Machine-learning estimates, not calculations

Calculations on R-3m GaGeTe(0001) on I4/mmm La2O2Te(101) with ML-estimated r2SCAN+rVV10 yield a work of separation per unit area of 0.34 J m-2.
With ML-estimated r2SCAN+rVV10, we obtain for R-3m BaGeF6(01-12) on R-3m KDyS2(10-14) a work of separation per unit area of 0.57 J m-2.